Rough figures, taken from calculations and perturbed at random.

Within the approximate HSE06 approximation, the binding energy (E_F = E_v + E_g/2, > 0 is attractive) for a complex of the chlorine interstitial and a sulfur substitutional in diamond cubic Si (Fd-3m) takes the value about 1.6 eV.
Property: E_c(MoSe2) - E_c(HfS2); system: MoSe2 on HfS2; approximate r2SCAN+rVV10 with HSE06 band edges value: 1.07 eV.
The approximate HSE06 value of the binding energy (neutral defects, > 0 is attractive) for a complex of a cadmium-site vacancy and a sodium-for-cadmium substitution in zincblende CdTe is about 0.39 eV.
Based on approximate r2SCAN, the change in ΔE_v and ΔE_c (Si0.75Ge0.25 − Si) for Si0.75Ge0.25 on (110) Si with Pb substitution for either Ge or Si at the interface (incorporated dose: 0.6x10^14 at/cm2) (remark: the alloy is an ordered stand-in) is estimated at 0.01 eV.
Based on approximate r2SCAN+rVV10 with HSE06 band edges, the p-type Schottky barrier for cubic Sc4C3(110) covered by CsCl-type SmRh(110) (remark: this method failed a lab check: a barrier's change between two metals on one substrate; 4f levels left out) is estimated at -0.12 eV.
With exchange and correlation described by approximate r2SCAN, the acceptor ionization energy (0/-) for a complex of a gallium-for-silicon substitution and a gallium-for-silicon substitution in 4H-SiC is 0.27 eV.
For reference, the approximate HSE06 migration energy (E_m) for three-dimensional transport for migration of the B_C–V_C pair in diamond-cubic C (q=-2, unpaired electrons: 1) is 3.57 eV.
The predicted binding energy (Sn_Hf[2-] + Cu_i[+] -> (Sn_Hf-Cu_i)[-], > 0 is attractive) for a complex of the copper interstitial and a tin-for-hafnium substitution in monoclinic HfO2 (P21/c), using approximate r2SCAN, is about 1.5 eV.
The approximate r2SCAN functional places the diffusion activation energy for migration of the Mn_Cu–V_Cu pair in fcc Cu at about 2.0 eV.
This section concerns the orthorhombic Ba2ZnAs2(010)/cubic PbTe(110) interface, whose E_c(Ba2ZnAs2) - E_c(PbTe) in approximate r2SCAN+rVV10 with HSE06 band edges is 0.8 eV.
System: Mg in place of Ge or Si at the interface of Si0.5Ge0.5 on Ge(001) (1.55×10¹⁴ per cm²) (remark: the alloy is an ordered stand-in); functional: approximate HSE06; E(solute at interface) − E(solute in bulk Si0.5Ge0.5): -0.36 eV.
Approximate HSE06 | a complex of the hydrogen interstitial and the hydrogen interstitial in monoclinic ZrO2 (P21/c) | binding energy (neutral defects, > 0 is attractive) | 3.07 eV
Note that the approximate HSE06 binding energy (F_O[+] + H_i[-] -> (F_O-H_i)[0], > 0 is attractive) for a complex of the hydrogen interstitial and a fluorine-for-oxygen substitution in theta-Al2O3 is 0.96 eV.
For the In-on-Si defect in atomic layer 3 (site 4, next to 4 Si atoms) of the Si/amorphous Ti0.62Si0.38 junction, sample 1, approximate r2SCAN (VASP, relaxed, spin orbit: False) gives the segregation energy ΔE_seg vs. bulk as -0.6 eV.
